Surrogate-model predictions

At the ML-predicted HSE06 level, the first-neighbour pair formed by interstitial Li and the K-on-C substitution in C (Fd-3m) shows a neutral-state association energy of 6.75 eV.
According to ML-estimated HSE06, an O atom occupying a Ti site paired with Zn at a Ti site in rutile TiO2 has a binding energy of the -4 complex of 0.09 eV.
According to estimated HSE06, Ge on Sn's site next to interstitial C in litharge-type SnO has a fixed-charge binding energy for Ge_Sn(0) + C_i(+2) → Ge_Sn–C_i(+2) of 0.47 eV.
According to surrogate HSE06, a complex of O occupying one Hf site and one Mo atom in place of a host Hf atom at nearest-neighbour separation in HfO2 (Pca21) has a binding energy for all-neutral constituents of 0.89 eV.
According to ML-predicted HSE06, Ca at a Ga site paired with Si replacing a N atom in α-GaN has a binding energy (positive if they attract) (Fermi level at mid-gap) of -0.06 eV.
According to estimated HSE06, a complex of La substituting for In and substitutional O on the P sublattice in zinc-blende InP has a Fermi-level-dependent binding energy at mid-gap of 0.71 eV.
According to ML-estimated HSE06, I at an O site paired with Li in place of one Ge atom in hexagonal GeO2 has a fixed-charge binding energy for I_O(+2) + Li_Ge(+1) → I_O–Li_Ge(+3) of 4.68 eV.
According to ML-predicted HSE06, the Fe_B-Ga_B pair in cubic BAs (F-43m) has a binding energy with the Fermi level at the valence band's top of 0.09 eV.
At the surrogate HSE06 level, Li on Zr's site next to interstitial O in monoclinic ZrO2 (P21/c) shows a stabilization energy of the pair in Li_Zr(-3) + O_i(0) → Li_Zr–O_i(-3) of 0.68 eV.
At the ML-estimated HSE06 level, B substituting for Ga adjacent to a single In vacancy in InGaZnO4 (P2/m) (an ordered alloy) shows a complex binding energy for total charge 0 of 0.36 eV.
At the surrogate HSE06 level, the nearest-neighbour configuration of Hf occupying one Ga site and Ga on the As sublattice in zinc-blende GaAs shows a reaction energy gain for Ga_As(-1) + Hf_Ga(+1) → Ga_As–Hf_Ga(0) of 0.61 eV.
According to ML-estimated HSE06, substitutional Ca on the Zr site and substitutional Ti on the Hf site side by side in HfZrO4 (Pc) (an ordered alloy) has a binding energy (positive if they attract) (Ca_Zr(-2) + Ti_Hf(-1) → Ca_Zr–Ti_Hf(-3)) of -0.19 eV.
According to ML-predicted HSE06, Sb on Si's site next to interstitial F in zinc-blende SiGe (F-43m) (an ordered alloy) has a binding energy (positive if they attract) (between neutral defects) of 1.5 eV.
At the surrogate HSE06 level, the Mn interstitial with the Sc vacancy as its nearest neighbour in bixbyite Sc2O3 shows a binding energy, neutral complex from neutral partners of 7.9 eV.
According to surrogate HSE06, a Ta atom occupying an Al site beside Ca at an Al site in rhombohedral LaAlO3 (R-3c) has a pair binding energy for a Fermi level at the valence band's top of -0.22 eV.
According to ML-predicted HSE06, Ca at a site normally held by Zn with one In atom in place of a host Zn atom as its nearest neighbour in wurtzite ZnO has a binding energy, neutral complex from neutral partners of 0.01 eV.